Learned estimates of DFT results for possibly hypothetical materials.

When the single-layer MoSSe (Se side down)/gold (111) interface is calculated with ML-r2SCAN+rVV10 with HSE06 band edges (remark: this method failed a lab check), the electron injection barrier is 0.92 eV.

When the single-layer h-BN/platinum (111) interface is calculated with ML-r2SCAN+rVV10, the rigid work of separation is 0.49 J/m2.

When Rb₂MnSnS₄ (space group I4̄) is calculated with ML-HSE, the estimated energy band gap is 2.91 eV.

When palladium dioxide(010) (space group Pnnm) is calculated with ML-r²SCAN, the IP is 7.33 eV.

We ran ML-r²SCAN on ZnSc4S3 (space group Cmmm) and found that its bulk modulus B is 91 GPa.

We ran ML-r²SCAN on Ni2Rh6Pt (space group C2/m) and found that its estimated energy band gap is 0.00 eV.

We ran ML-r²SCAN on NiGe(PO₄)₂(112̄) (space group C2/m) (from the bulk band edges) and found that its IP is 8.30 eV.

When the SiGe (110)–TaPd₂ interface is calculated with ML-r2SCAN with HSE06 band edges (remark: this method failed a lab check), the electron injection barrier is 0.71 eV.

We ran ML-r2SCAN+rVV10 on As as a dilute alloying solute in antimony (space group C2/m) and found that its impurity solution energy relative to its pure element is 0.06 eV.

We ran ML-r2SCAN with HSE06 band edges on Zr on Y's site in CaY2S4 (space group Pnma) (remark: further charges may be stable) and found that its transition level ε(0/+) measured from the VBM is 2.21 eV.

When Ca6MgO7 (space group R-3m) is calculated with ML-r²SCAN, the hole mass is 1.91 m₀.

When MoB on 4H-SiC(0001) is calculated with ML-r2SCAN with HSE06 band edges (remark: this method failed a lab check), the electron injection barrier is 1.26 eV.